Learned estimates of DFT results for known or invented materials (not first-principles results)

With ML-r2SCAN+U and PBEsol+U, we obtain for Cr2 Ga7 Mo8 O36 in C2/m a static dielectric constant of 17.2.
Calculations on Cd4 S1 Se3 in Pmm2 with ML-r2SCAN and r2SCAN+rVV10 yield a static dielectric constant of 9.7.
Calculations on Hf2 Pt2 Rh1 Sb1 in I-42d with ML-r2SCAN yield a static dielectric constant of 22.2.
Calculations on B2 F8 Ra1 in P-3m1 with ML-r2SCAN and r2SCAN+rVV10 yield a static dielectric constant of 5.24.
Calculations on B1 Be3 N7 Si3 in P2_1/m with ML-r2SCAN yield a static dielectric constant of 8.9.
With ML-HSE06, we obtain for B4 La1 O12 Y3 in R32 a static dielectric constant of 13.3.
With ML-r2SCAN, we obtain for C2H18N18 in P-1 a static dielectric constant of 4.04.
Calculations on Cr1 Si4 W1 in P6_422 with ML-r2SCAN yield a static dielectric constant of 54.8.
Calculations on As2 P4 Sr2 Zn7 in P-3m1 with ML-r2SCAN yield a static dielectric constant of 22.4.
With ML-r2SCAN+U and HSE06, we obtain for Fe1 Ni15 O32 Si8 in C2/m a static dielectric constant of 8.4.
With ML-r2SCAN and r2SCAN+rVV10, we obtain for P7 Rb1 in Pbcm a static dielectric constant of 8.1.
With ML-r2SCAN, we obtain for K2 Mo1 O7 S1 in Cc a static dielectric constant of 6.9.
Calculations on Ba3 O8 P1 Sb1 in R-3m with ML-r2SCAN yield a static dielectric constant of 16.7.
With ML-r2SCAN and HSE06, we obtain for Ag1 Al1 Mg2 Te4 in Pmn2_1 a static dielectric constant of 8.0.
Calculations on Gd2Pb2O7 pyrochlore with ML-r2SCAN, with HSE06's ε∞ yield a static dielectric constant of 20.8.
Calculations on Nb1 O11 Sr6 Ta1 in P1 with ML-r2SCAN yield a static dielectric constant of 18.8.
Calculations on As8 Cu1 Na3 S3 Se2 in P6_322 with ML-r2SCAN yield a static dielectric constant of 10.6.
Calculations on Cl2(SeO3)2(SeO4) in Cmc21 with ML-r2SCAN and r2SCAN+rVV10 yield a static dielectric constant of 10.6.
With ML-r2SCAN, we obtain for Ga2 P1 Sb1 in I-42d a static dielectric constant of 14.0.
Calculations on Al3 O7 Pa1 in P31m with ML-r2SCAN yield a static dielectric constant of 11.8.
With ML-r2SCAN+U, we obtain for Ce1 O6 Pt1 Ra2 in P-3m1 a static dielectric constant of 20.2.
With ML-r2SCAN, we obtain for Ca2 Cl9 F3 Pd2 in Cm a static dielectric constant of 7.9.
With ML-r2SCAN and HSE06, we obtain for Cs1 K2 O4 Re1 in I-4 a static dielectric constant of 8.0.
With ML-r2SCAN, we obtain for F22 K6 O2 Si3 in I4mm a static dielectric constant of 5.22.